Calculated results with some random noise added

formula; symmetry; case; method; remark; result
SiC; P63mc; O migration by the vacancy mechanism, 4H, on Si's site, paired with a vacancy of Si, charge 0, unpaired electrons: 2; approximate DFT (r2SCAN); "In r2SCAN the search met a form with two or more host atoms on other elements' sites, 5.6 eV under the path's top; The r2SCAN search in 96 sites also met a path whose top is at only about 6.6 eV; If the spin changes on the way, to 0 unpaired electrons, the barrier in r2SCAN could be as low as 5.44 eV; If the spin changes on the way, to 0 unpaired electrons, the barrier in HSE06 could be as low as 5.82 eV, or lower if opposite spins part; In r2SCAN, in the smaller cell, this record's own spin lies at only 6.23 eV at the highest saddle of the path with 0 unpaired electrons"; migration barrier (within the (0 0 1) plane) 7.64 eV
ordered Hf0.5Zr0.5O2; Pc, no. 7; defect pair of a La substitutional on Zr and a Sc substitutional on Hf, compositionally ordered alloy; approximate hybrid DFT (HSE06); -; binding energy (positive if they attract) (La_Zr(-1) + Sc_Hf(-1) → La_Zr–Sc_Hf(-2)) 0.13 eV
zinc-blende GaAs; F-43m; As on Ga's site next to Se on As's site; approximate hybrid DFT (HSE06); -; binding energy (positive if they attract) (As_Ga(0) + Se_As(+1) → As_Ga–Se_As(+1)) 0.95 eV
BN; P63/mmc; W migration by the interstitial mechanism, hexagonal, charge +2, unpaired electrons: 2; approximate DFT (r2SCAN); -; migration barrier (within the (0 0 1) plane) 1.89 eV
monoclinic ZrO2; P21/c, no. 14; defect pair of a C substitutional on O and a Ta substitutional on Zr; approximate hybrid DFT (HSE06); "the host may rearrange around C_O–Ta_Zr(+7); C_O–Ta_Zr(+7) may not be converged; C_O(+6) may not be converged"; binding energy (positive if they attract) (C_O(+6) + Ta_Zr(+1) → C_O–Ta_Zr(+7)) -0.59 eV
diamond-cubic Ge; Fd-3m, no. 227; B–vacancy pair; approximate hybrid DFT (HSE06); -; transition level above valence band (-2/-3) 1.16 eV
low quartz (SiO2); -; defect pair of a Ge substitutional on Si and the O vacancy; approximate hybrid DFT (HSE06); Ge_Si–v_O(+2) may not be converged; binding energy (positive if they attract) (Fermi level at the valence band's top) 0.5 eV
HfO2; Pca21; Hf vacancy; approximate hybrid DFT (HSE06); "v_Hf(-4) may not be converged; v_Hf can rearrange into a lower defect"; transition level below conduction band (-2/-4) 4.25 eV